compound  space group  functional  remark  result
GaN covered by Hf0.7Ti0.3O1.45N0.36  -  ML-r2SCAN with hybrid band edges  a learned potential made the glass; this method failed a lab check  electron tunneling barrier 0.80 eV
Dy2SnSe5  #20  ML-r²SCAN  without LO-TO splitting  highest-frequency Γ mode without LO–TO splitting 232 1/cm